Neural-network predictions for known or invented materials (not calculations).

ML-r²SCAN run on NScCu4 (space group F-43m) finished: V/N = 12 Å^3/atom
ML-r²SCAN run on SrInGa3 intermetallic (space group I-4m2) finished: ε″(633 nm) = 30
ML-r²SCAN run on Hf10Ti5Nb3Os6 intermetallic (space group Imm2) finished: second-order elastic constant C11 = 290 GPa
ML-r²SCAN run on Ca3Sn2O7 (space group Pbam) finished: second-order elastic constant C33 = 269 GPa
ML-r2SCAN+U shifted to the HSE06 gap run on FeTi4(VO4)6 (space group P-1) finished: 589 nm refractive index = 2.4
ML-r2SCAN+rVV10 shifted to the HSE06 gap run on Tl2TcCl5F (space group I4mm) finished: Abbe value = 15
ML-r2SCAN shifted to the HSE06 gap run on potassium hafnium tungsten oxide (K2HfW3O12) (space group R-3m) finished: optical birefringence at 589 nm = 0.07
ML-HSE run on HfTeO5 (space group Pbcm) finished: predicted smallest direct gap including spin–orbit coupling (SOC) = 3.8 eV
ML-r²SCAN run on CuBe2BS4 (space group Cm) finished: r²SCAN bandgap excluding SOC = 2.2 eV
ML-r2SCAN+rVV10 run on tetragonal SrMoO4(112) on orthorhombic Ca3SiO(001) finished: shortest interatomic distance across the interface = 2.3 Å
ML-r²SCAN run on Sr2IrPt3Mn4 intermetallic (space group P-4m2) finished: V/N = 19 Å^3/atom
ML-r²SCAN run on Y3Rh2SAl3 (space group P-62m) finished: reflectance at a wavelength of 550 nm = 50 %
ML-r²SCAN run on GaNi3B2 (space group P6/mmm) finished: energy of the lowest-lying plasmon = 17 eV
ML-r²SCAN run on cesium silver titanium oxide (CsAgTiO3) (space group Cmcm) finished: largest phonon DOS gap = 36 cm-1
ML-r2SCAN+rVV10 run on lithium lanthanum bismuth antimonide (Li4La4Bi3Sb6) (space group P4/nmm) finished: reflectance at a wavelength of 633 nm = 42 %
ML-r²SCAN run on plutonium manganese vanadium oxide (PuMn4V2O12) (space group Imm2) finished: hole DOS effective mass = 4 mₑ